Estimated by a model fitted to DFT

cubic FeRh(111)/cubic BaTe(100) stack; ML-estimated r2SCAN+rVV10 (remark: this method failed a lab check: work of separation); work of separation: 1.4 J/m^2
cubic YPt₃(110)/tetragonal Bi₂O₂Se(112) stack; ML-estimated r2SCAN+rVV10 (remark: this method failed a lab check: work of separation); work of separation: 2.1 J/m^2
Rh(001)/N-terminated antiperovskite-type Ti₃AlN(111) stack; ML-estimated r2SCAN+rVV10 (remark: this method has passed no lab check, and failed one on pairs that react); work of separation: 4.7 J/m^2
I4/mmm TiH2(101) on P6422 TaSi2(10-11); ML-estimated r2SCAN+rVV10; work of separation: 2.4 J/m^2
cubic La(110)/TiSi₂(021) [Cmcm] stack; ML-estimated r2SCAN+rVV10; work of separation: 2.8 J/m^2
cubic HfW₂(111)/bcc Nb(110) stack; ML-estimated r2SCAN+rVV10; work of separation: 5.8 J/m^2
I41md NbAs(001) on P-3m1 SiTe2(10-10); ML-estimated r2SCAN+rVV10; work of separation: 3 J/m^2
Ca(001)/β-NaFeO2-type MgSiN₂(100) stack; ML-estimated r2SCAN+rVV10 (remark: this method failed its lab check); work of separation: 1.8 J/m^2
tetragonal FePt(100)/cubic Dy₂O₃(110) stack; ML-estimated r2SCAN+rVV10 (remark: this method failed a lab check: work of separation); work of separation: 2.1 J/m^2
rhombohedral YOF(0001)/TiO₂(101) [I4₁/amd] stack; ML-estimated r2SCAN+rVV10; work of separation: 0.6 J/m^2
hexagonal MoC(112̄0)/hexagonal ZnS(0001)A [4H polytype] stack; ML-estimated r2SCAN+rVV10 (remark: this method failed a lab check: work of separation); work of separation: 1.3 J/m^2
cubic Fe(110)/tetragonal Mo₃B₂(100) stack; ML-estimated r2SCAN+rVV10; work of separation: 4.9 J/m^2